Estimated by a model fitted to DFT

HfO2 in Pca21, +3 state of interstitial Ni, polar orthorhombic / ML-estimated r2SCAN / migration barrier 2.96 eV
tetragonal ZrO2 in #137, interstitial vanadium diffusion, charge state +3 / surrogate r2SCAN meta-GGA / migration barrier 2.07 eV
4H-SiC, 0 state of Ba_C + V_C complex / surrogate r2SCAN / kinetic barrier to long-range diffusion 5.21 eV
Al2O3, 0 state of Cu(i), corundum / estimated HSE06 / diffusion barrier 1.44 eV
BAs in F-43m, Si interstitial [-2], zinc-blende / surrogate r2SCAN / energy barrier for diffusion (excluding formation) 1.53 eV